| Formula | Space group | Case | Method | Remark | Result |
|---|---|---|---|---|---|
| YSbSiO6 | P-6c2, hexagonal | - | ML-hybrid DFT (HSE06) | - | estimated VBM–CBM gap 5.7 eV |
| YGaNiGe2 | I-4m2 | - | ML-DFT (r2SCAN) | - | B_0 105 GPa |
| Co3Ir2Sn2 | R3m | (0001) surface | ML-DFT (r2SCAN) | - | γ_surf 1.1 J/m2 |
| Al0.5Ga0.5As/InAs grown on In0.3125Al0.6875As(001) | - | - | ML-HSE06 with spin–orbit coupling | this method failed a lab check | conduction band offset E_c(InAs) − E_c(Al0.5Ga0.5As) -0.9 eV |
| a-W18Sb25Te54Se3 | - | - | ML-r2SCAN with HSE06's shift | a learned potential made the glass; this method failed a lab check | estimated E_Tauc 0.9 eV |
| AuCu on CdS(10-10) | - | - | ML-DFT (r2SCAN) | - | areal energy density of the interface 0.8 J/m2 |
| SrNbSb | Pnma | - | ML-DFT (PBEsol) | - | formation energy -0.5 eV/atom |
| a-Al0.49Si0.28Hf0.23O1.068N0.458 | - | - | ML-r2SCAN with HSE06's shift | a learned potential made the glass; this method failed a lab check | estimated E_Tauc 4.5 eV |